Surrogate-model predictions

tetragonal Ni2B(101) deposited on tetragonal AlInAs2(100) [zincblende (110)] was studied in estimated r²SCAN+rVV10 (remark: this method failed a lab check: work of separation), where its interface separation energy equals 2.5 J/m2.
Within estimated r²SCAN+rVV10, Fd-3m LaPt2(111) on Cmcm Pd3Te2(010) is found to have an interface separation energy of 2.6 J/m2.
Within estimated r²SCAN+rVV10, hexagonal Mg(0001) deposited on rhombohedral TlBiS2(01-12) (remark: this method failed a lab check: work of separation) is found to have an interface separation energy of 1 J/m2.
P63/mmc Nd(0001) on Pmn21 Cu3PSe4(010) was studied in estimated r²SCAN+rVV10 (remark: this method failed a lab check: work of separation), where its interface separation energy equals 2.7 J/m2.
Within estimated r²SCAN+rVV10, R-3 ZnGeO3(0001) on C2/m In2Ge2O7(110) is found to have an interface separation energy of 0.7 J/m2.
Within estimated r²SCAN+rVV10, cubic HoTl(110) deposited on orthorhombic Rb2ZnCl4(010) (remark: this method failed a lab check: work of separation) is found to have an interface separation energy of 0.6 J/m2.
orthorhombic Pd2B(101) deposited on hexagonal Ti(10-11) was studied in estimated r²SCAN+rVV10, where its interface separation energy equals 4.4 J/m2.
cubic LaNi2(111) deposited on cubic Li2S(111) was studied in estimated r²SCAN+rVV10 (remark: this method failed a lab check: work of separation), where its interface separation energy equals 0.8 J/m2.
cubic V3Si(100) deposited on fcc Ni(111) was studied in estimated r²SCAN+rVV10, where its interface separation energy equals 4.8 J/m2.
hexagonal Cr2AlC(0001) deposited on hexagonal perovskite Ba5Nb4O15(0001) was studied in estimated r²SCAN+rVV10 (remark: this method failed a lab check: work of separation), where its interface separation energy equals 0.6 J/m2.
Within estimated r²SCAN+rVV10, hexagonal Pt2Si3(10-10) deposited on cubic Ta3Al2C(110) is found to have an interface separation energy of 3.5 J/m2.
orthorhombic Nb2B3(010) deposited on rutile RuO2(100) was studied in estimated r²SCAN+rVV10, where its interface separation energy equals 4.7 J/m2.